Rough figures, taken from calculations and perturbed at random

According to approximate r2SCAN, Zr_int in the +4 charge state in Sc2O3 (bixbyite) has a diffusion barrier (in all three dimensions) of 2.56 eV. At the approximate r²SCAN level, interstitial vanadium diffusion in zinc-blende GaAs (2+ charge state, unpaired electrons: 3) shows an E_m (3D) of 1.87 eV. At the approximate r2SCAN level, the +4 state of the Sn interstitial in Y3Al5O12 (space group Ia-3d) (garnet) (remark: r2SCAN's barrier changed by -0.30 eV from the smaller supercell to the larger, so it may not be converged in the cell's size; In r2SCAN a form with the displaced host atom further from the guest, or the host further rearranged, lies up to 0.2 eV below the lowest compact form) shows an activation energy for migration (in all three dimensions) of 1.75 eV. At the approximate r2SCAN level, Sc migration by the vacancy mechanism in ZrO2 (space group P21/c) (monoclinic, on Zr's site, paired with a vacancy of Zr, charge -5) (remark: The guest and the vacancy have formal charges of one sign, so they may repel, and be kept together only by the definition) shows a migration barrier (along [0 0 1]) of 2.06 eV. According to approximate HSE06, the +1 state of the interstitial Ru atom in La2O3 (hexagonal, unpaired electrons: 1) has a rate-limiting migration barrier (within the (0 0 1) plane) of 1.67 eV. According to approximate r2SCAN, interstitial O atoms carrying total charge 0 in SiC (3C) (remark: r2SCAN's barrier changed by +0.33 eV from the smaller supercell to the larger, so it may not be converged in the cell's size) has a migration energy (in all three dimensions) of 3 eV. According to approximate r2SCAN, mobile interstitial Co, q = +2 in crystalline InGaZnO4, with Ga and Zn ordered in rows (unpaired electrons: 3) has a kinetic barrier to long-range diffusion (along [0 1 0]) of 0.24 eV. At the approximate r2SCAN level, interstitial Ag diffusion in YF3 (space group Pnma) (orthorhombic, charge +1) shows a long-range migration barrier (along [0 1 0]) of 0.58 eV. According to approximate r2SCAN, Fe interstitial, q = +1 in wurtzite GaN (unpaired electrons: 3) has a migration barrier (within the (0 0 1) plane) of 0.38 eV. At the approximate HSE06 level, palladium migration by the interstitial mechanism in YOF (space group R-3m) (rhombohedral, charge +2) (remark: In r2SCAN the search met a form with two or more host atoms on other elements' sites, 2.6 eV under the path's top; The r2SCAN search in 96 sites also met a path whose top is at only about 2.2 eV) shows a migration energy (within the (0 0 1) plane) of 2.93 eV. At the approximate r2SCAN level, the Be interstitial, q = +2 in InGaAs2 (ordered zinc-blende) shows a migration barrier (within the (0 0 1) plane) of 0.87 eV. At the approximate HSE06 level, the 0 state of Zn(i) in hafnon, HfSiO4 shows a migration enthalpy (along [0 0 1]) of 1.14 eV.